# A fitted model's guesses for materials that may not exist (not simulated directly)

Compound; Symmetry; Case; Method; Remark; Result
Fe4Co3HgOs; P4/mmm; -; ML-r2SCAN; -; compression modulus 168 GPa
CaNi5P3; Pnma, #62; -; ML-r2SCAN, quasi-harmonic to first order; -; average linear CTE at 300 K (r2SCAN) 12.2 ppm/K
CoGa2TeO6; C2/c; -; ML-r2SCAN; -; compression modulus 111 GPa
MnAl4O8; C2/m; -; ML-r2SCAN+U; -; mh* 4.4 mₑ
junction between InGaP (31.25% In) and AlGaAs (25% Al), strained to GaAs (001); -; -; ML-HSE06 with spin–orbit coupling; this method failed a lab check; CBM of Al0.25Ga0.75As relative to In0.3125Ga0.6875P -0.07 eV
Ag2SnTe2S; Imm2, #44; -; ML-r2SCAN+rVV10; -; compression modulus 46.4 GPa
Bi2Te3 monolayer contacted by In(101); -; -; ML-r2SCAN+rVV10 with HSE06 band edges; this method failed a lab check; Schottky barrier to the conduction band -0.78 eV
GeS monolayer contacted by Ti(0001); -; -; ML-r2SCAN+rVV10 with HSE06 band edges; this method failed a lab check; Schottky barrier to the conduction band 1.35 eV
amorphous Sn66In34 oxide; -; -; ML-r2SCAN with HSE06's shift; "a learned potential made the glass; this method failed a lab check"; predicted Tauc gap 2.11 eV
Cu(111) bonded to anatase-structured TiO2(001); -; -; ML-r2SCAN+rVV10; this method failed a lab check; W_sep 1.03 J m⁻²
SnS2 monolayer contacted by Sn(100); -; -; ML-r2SCAN+rVV10 with HSE06 band edges; this method failed a lab check; Schottky barrier to the conduction band 0.20 eV
NbVIr2Ge2; Pm, #6; -; ML-r2SCAN; -; me* 0.32 mₑ
W3Al2N; P4132, #213; -; ML-r2SCAN, quasi-harmonic to first order; -; average linear CTE at 300 K (r2SCAN) 6.7 ppm/K
GaAlSe3; Cc; (51-1) surface; ML-r2SCAN; -; surface energy γ 0.45 J m⁻²
In2GeSiSe6; P31m, #157; -; ML-r2SCAN+rVV10; -; me* 0.30 mₑ
largely disordered Sc3Ni on amorphous HfO2; -; -; ML-r2SCAN; "a learned potential made the glass; this method failed a lab check"; metal gate effective work function 3.41 eV